Surrogate-model predictions

At the ML-estimated r2SCAN+rVV10 level, tetragonal NbAs(101)/orthorhombic Nb3B4(001) shows a work of separation (WoS) of 3.57 J/m². According to ML-estimated r2SCAN+rVV10, tetragonal Ti5Si4(100)/rhombohedral CrI3(0001) (remark: this method failed a lab check: work of separation) has a work of separation (WoS) of 1.35 J/m². According to ML-estimated r2SCAN+rVV10, bcc V(100)/monoclinic HfSe3(10-1) (remark: this method failed a lab check: work of separation) has a work of separation (WoS) of 3.55 J/m². According to ML-estimated r2SCAN+rVV10, rock-salt NdTe(100)/cubic InAs(100) (remark: this method failed a lab check: work of separation) has a work of separation (WoS) of 1.18 J/m². At the ML-estimated r2SCAN+rVV10 level, cubic C(110)/orthorhombic K2PtS2(001) shows a work of separation (WoS) of 0.62 J/m². According to ML-estimated r2SCAN+rVV10, cubic TiRu(110)/orthorhombic HfSi(001) has a work of separation (WoS) of 3.6 J/m². According to ML-estimated r2SCAN+rVV10, hexagonal Mg(10-11)/bcc V(110) has a work of separation (WoS) of 2.59 J/m². According to ML-estimated r2SCAN+rVV10, tetragonal W2B(211)/tetragonal LaOCl(001) (remark: this method failed a lab check: work of separation) has a work of separation (WoS) of 0.71 J/m². At the ML-estimated r2SCAN+rVV10 level, monoclinic Ba2ZnO3(010)/orthorhombic BaPdS2(110) shows a work of separation (WoS) of 0.61 J/m². According to ML-estimated r2SCAN+rVV10, cubic YIr2(111)/tetragonal Ni2B(110) has a work of separation (WoS) of 3.92 J/m². According to ML-estimated r2SCAN+rVV10, paraelectric BaAl2O4(0001)/α-Cr2O3(0001) has a work of separation (WoS) of 3.82 J/m². According to ML-estimated r2SCAN+rVV10, hexagonal BaAgP(10-10)/trigonal ZrS2(0001) has a work of separation (WoS) of 0.55 J/m². According to ML-estimated r2SCAN+rVV10, hexagonal Hf5Ge3(0001)/orthorhombic ZrPtGe(001) has a work of separation (WoS) of 3.92 J/m². At the ML-estimated r2SCAN+rVV10 level, orthorhombic Pd3S(111)/tetragonal Y2BiO2(103) shows a work of separation (WoS) of 2.02 J/m². At the ML-estimated r2SCAN+rVV10 level, hexagonal MoN(10-11)/orthorhombic MoO3(100) (remark: this method failed a lab check: work of separation) shows a work of separation (WoS) of 1.72 J/m². According to ML-estimated r2SCAN+rVV10, Ruddlesden-Popper Ca3Ti2O7(100)/cubic AlP(100) has a work of separation (WoS) of 1.77 J/m². At the ML-estimated r2SCAN+rVV10 level, tetragonal CoSn2(100)/orthorhombic Y4C5(010) shows a work of separation (WoS) of 2.19 J/m². At the ML-estimated r2SCAN+rVV10 level, hexagonal Be(0001)/fcc Pt(110) shows a work of separation (WoS) of 4.97 J/m². According to ML-estimated r2SCAN+rVV10, Fm-3m Ir(110) on R-3c PrAlO3(11-20) (remark: this method failed a lab check: work of separation) has a work of separation (WoS) of 2.27 J/m². At the ML-estimated r2SCAN+rVV10 level, cubic CoSi2(111)/tetragonal CaMoO4(101) (remark: this method failed a lab check: work of separation) shows a work of separation (WoS) of 0.82 J/m². According to ML-estimated r2SCAN+rVV10, I41/amd Sn(100) on Pnma NdBO3(011) (remark: this method failed a lab check: work of separation) has a work of separation (WoS) of 0.57 J/m². According to ML-estimated r2SCAN+rVV10, hexagonal Ru(0001)/C49 ZrSi2(021) has a work of separation (WoS) of 4.19 J/m². According to ML-estimated r2SCAN+rVV10, Au(001) on PbF2(110) (fluorite structure) (remark: this method failed a lab check: a work of adhesion's change between two substrates) has an interfacial cleavage energy of 0.57 J/m². At the ML-estimated r2SCAN+rVV10 level, bcc V(100)/orthorhombic Hf3AlN(001) shows a work of separation (WoS) of 3.74 J/m².